Estimated by a model fitted to DFT

According to estimated HSE, a pair made of a germanium substitutional on silicon and a gold substitutional on silicon in 4H-silicon carbide (P63mc, No. 186) has a binding energy (positive if they attract) (Au_Si(0) + Ge_Si(0) → Au_Si–Ge_Si(0)) of -0.04 eV.